Calculated results with some random noise added

Within approximate HSE, Si on Hf's site next to a vacancy of Zr in HfZrO4 [Pc] (an ordered alloy) (remark: Si_Hf–v_Zr(-4) may not be converged; Si_Hf–v_Zr can rearrange into a lower defect; v_Zr can rearrange into a lower defect) is found to have a complex binding energy (> 0 is attractive) for Si_Hf⁰ + V_Zr⁻⁴ → (Si_Hf-V_Zr)⁻⁴ of 1.85 eV.
Within approximate HSE, the Sn_In–C_O pair in c-diindium trioxide is found to have a complex binding energy (> 0 is attractive) for neutral defects of 0.67 eV.
Within approximate HSE, the Te_P–O_P pair in 3C-gallium monophosphide is found to have a complex binding energy (> 0 is attractive) for O_P⁺¹ + Te_P⁺¹ → (O_P-Te_P)⁺² of -0.03 eV.
Hf on Al's site next to Y on Al's site in alpha-Al2O3 [R-3c] was studied in approximate HSE (remark: some electrons of Hf_Al–Y_Al(-2) may be the host's own; some electrons of Hf_Al(-2) may be the host's own), where its complex binding energy (> 0 is attractive) for Hf_Al⁻² + Y_Al⁰ → (Hf_Al-Y_Al)⁻² equals 0.8 eV.
The Oᵢ–Nᵢ pair in 4H-carborundum [P6₃mc] was studied in approximate HSE (remark: N_i–O_i can rearrange into a lower defect; N_i can rearrange into a lower defect), where its complex binding energy (> 0 is attractive) for Nᵢ⁺¹ + Oᵢ⁺¹ → (Nᵢ-Oᵢ)⁺² equals 1.92 eV.
Within approximate HSE, the Zn_Al–Hf_Al pair in wurtzite aluminium nitride [P6₃mc] is found to have a complex binding energy (> 0 is attractive) for Hf_Al⁺¹ + Zn_Al⁻¹ → (Hf_Al-Zn_Al)⁰ of 0.99 eV.
N on O's site next to a vacancy of Y in cubic Y2O3 [Ia-3] was studied in approximate HSE, where its complex binding energy (> 0 is attractive) for N_O⁺² + V_Y⁻¹ → (N_O-V_Y)⁺¹ equals 5.56 eV.
C on Si's site next to interstitial H in β-Si3N4 [P63/m] was studied in approximate HSE, where its complex binding energy (> 0 is attractive) for C_Si⁻² + Hᵢ⁻¹ → (C_Si-Hᵢ)⁻³ equals 1.32 eV.
Within approximate HSE, F on O's site next to Sc on Hf's site in monoclinic HfO2 [P21/c] is found to have a complex binding energy (> 0 is attractive) for EF = Ev + Eg/2 of 0.08 eV.
Within approximate HSE, Hf on Ge's site next to Hf on Ge's site in α-quartz GeO2 [P3121] is found to have a complex binding energy (> 0 is attractive) for EF = Ev + Eg/2 of -0.11 eV.
Within approximate HSE, the S_Si–C_Si pair in diamond cubic elemental silicon is found to have a complex binding energy (> 0 is attractive) for p-type limit, EF = Ev of 0.27 eV.
The Gaᵢ–B_Ga pair in wurtzite gallium mononitride was studied in approximate HSE (remark: B_Ga–Ga_i(+3) has rearranged away from the named sites), where its complex binding energy (> 0 is attractive) for p-type limit, EF = Ev equals 3.63 eV.
The Hᵢ–V_O pair in rock salt magnesium monoxide was studied in approximate HSE (remark: the atom fills the vacancy), where its complex binding energy (> 0 is attractive) for neutral defects equals 2.97 eV.
Within approximate HSE, the N_O–Ca_Ga pair in beta-gallium sesquioxide is found to have a complex binding energy (> 0 is attractive) for neutral defects of 0.91 eV.
Within approximate HSE, K on Sn's site next to Na on Sn's site in alpha-SnO [P4/nmm] is found to have a complex binding energy (> 0 is attractive) for p-type limit, EF = Ev of -0.38 eV.
Within approximate HSE, Al on Si's site next to C on Si's site in α-quartz SiO2 [P3221] is found to have a complex binding energy (> 0 is attractive) for neutral defects of 1.16 eV.